Predictions of a model fitted to DFT for real and hypothetical materials

Within ML-r2SCAN, Ga2Ag3Hg12F32 [R3, No. 146] is found to have a stiffness coefficient c44 of 10.1 GPa.
GdLaO3 [Imma, No. 74] was studied in ML-r2SCAN, where its stiffness coefficient c44 equals 52.7 GPa.
Ta3Tc2Rh [P4/mmm, No. 123] was studied in ML-r2SCAN, where its stiffness coefficient c44 equals 83.4 GPa.
Within ML-r2SCAN, NaEuP4O12 [P21, No. 4] is found to have a stiffness coefficient c44 of 35.8 GPa.
Within ML-r2SCAN, CaCoPt [Imma, No. 74] is found to have a stiffness coefficient c44 of 63.2 GPa.
Within ML-r2SCAN, YZn6Ga11Pt3 [I4/mmm, No. 139] is found to have a stiffness coefficient c44 of 32.6 GPa.
PbCuO2 [P-3m1, No. 164] was studied in ML-r2SCAN, where its stiffness coefficient c44 equals 16.7 GPa.
BaAl2Ge2O8 [P21/c, No. 14] was studied in ML-r2SCAN, where its stiffness coefficient c44 equals 33.9 GPa.
Within ML-r2SCAN, Ga3FeCu3Ni6Pt [I4mm, No. 107] is found to have a stiffness coefficient c44 of 106.3 GPa.
Within ML-r2SCAN+rVV10, TaTiS4 [Pm, No. 6] is found to have a stiffness coefficient c44 of 14.8 GPa.
Within ML-r2SCAN, TaRuAs [F-43m, No. 216] is found to have a stiffness coefficient c44 of 86.9 GPa.
Ba4ThNi4F19 [P1, No. 1] was studied in ML-r2SCAN+U, where its stiffness coefficient c44 equals 31.6 GPa.
Cu3Al13 [R3c] was studied in ML-r2SCAN, where its stiffness coefficient c44 equals 47.7 GPa.
Within ML-r2SCAN, ScAgPb [P63/mmc, No. 194] is found to have a stiffness coefficient c44 of 27.0 GPa.
Within ML-r2SCAN+U, AgCrF5 [C2/c, No. 15] is found to have a stiffness coefficient c44 of 13.4 GPa.
La3Al4Co2 [C2/m, No. 12] was studied in ML-r2SCAN, where its stiffness coefficient c44 equals 42.9 GPa.
CrCo5In6 [Cmmm, No. 65] was studied in ML-r2SCAN, where its stiffness coefficient c44 equals 81.6 GPa.
KGd2CuMo4O16 [C2/c, No. 15] was studied in ML-r2SCAN, where its stiffness coefficient c44 equals 32.8 GPa.
Tl2MnSnO4 [I-4] was studied in ML-r2SCAN+rVV10 and PBEsol+U, where its stiffness coefficient c44 equals 12.7 GPa.
Within ML-r2SCAN, Ti3NbRu4 [Pmmm, No. 47] is found to have a stiffness coefficient c44 of 98.5 GPa.
iridium trioxide [P6322, No. 182] was studied in ML-r2SCAN, where its stiffness coefficient c44 equals 144.9 GPa.
Within ML-r2SCAN, Mg2GaAl5 [I4/mmm, No. 139] is found to have a stiffness coefficient c44 of 35.6 GPa.
MnTl2Zn2Mo2F14 [I-4m2, No. 119] was studied in ML-r2SCAN+U, where its stiffness coefficient c44 equals 15.7 GPa.
Within ML-r2SCAN, Pt5RhP [P4/mmm, No. 123] is found to have a stiffness coefficient c44 of 56.1 GPa.
Within ML-r2SCAN, Y3LiTiS7 [P63, No. 173] is found to have a stiffness coefficient c44 of 40.7 GPa.
SrLiF6 [P-1, No. 2] was studied in ML-r2SCAN, where its stiffness coefficient c44 equals 20.0 GPa.
MgSb2Sn3 [P21/m, No. 11] was studied in ML-r2SCAN, where its stiffness coefficient c44 equals 20.5 GPa.
CaMgRhBi2 [P4/nmm, No. 129] was studied in ML-r2SCAN, where its stiffness coefficient c44 equals 15.5 GPa.
Ag5ScCu3 [P63/mcm, No. 193] was studied in ML-r2SCAN, where its stiffness coefficient c44 equals 24.6 GPa.
Within ML-r2SCAN, Au2BiGa3 [P-4m2, No. 115] is found to have a stiffness coefficient c44 of 15.6 GPa.
Dy2Ru2O7 [Fd-3m] was studied in ML-r2SCAN, where its stiffness coefficient c44 equals 96.0 GPa.
Ga2Al2Cr2O9 [Pbam] was studied in ML-r2SCAN, where its stiffness coefficient c44 equals 108.3 GPa.